Neural-network predictions for materials that may not exist

When N vacancy (Va$_{\mathrm{N}}$) diffusion in AlTi$_7$N$_8$ [Fm$\bar{3}$m] (path: the easiest) is calculated with ML-r2SCAN on a learned potential's paths, the migration barrier is 3.59 eV.
When Mg vacancy (Va$_{\mathrm{Mg}}$) diffusion in Ca$_2$MgS$_3$ [Pnma] (ion charge: 2, path: the easiest) is calculated with ML-HSE06 on a learned potential's paths, the migration barrier is 1.64 eV.
We ran ML-HSE06 on a learned potential's paths on Se vacancy (Va$_{\mathrm{Se}}$) diffusion in Y$_2$O$_2$Se [I4/mmm] (ion charge: 1, path: the easiest) and found that its migration barrier is 1.23 eV.
When O migration by the interstitial mechanism in RbK2Gd(AsO4)2 [P-3m1] (path: the easiest) is calculated with ML-r2SCAN on a learned potential's paths, the migration barrier is 0.72 eV.